Estimated by a model fitted to DFT

When P63/mcm Hf5Al3N(10-10) on Fm-3m Co2MnSi(110) is calculated with estimated r2SCAN+rVV10, the work of separation is 3.87 J/m².
We ran estimated r2SCAN+rVV10 on the Ni2In3(01-11) (P-3m1)/lithium(100) (Im-3m) interface and found that its work of separation is 1.82 J/m².
We ran estimated r2SCAN+rVV10 on Pnma YCuS2(100) on P21/c HfO2(111) and found that its work of separation is 1.05 J/m².
When the scandium monosilicide (010) (Cmcm)/Nb2AlC(0001) (P63/mmc) interface is calculated with estimated r2SCAN+rVV10, the work of separation is 3.14 J/m².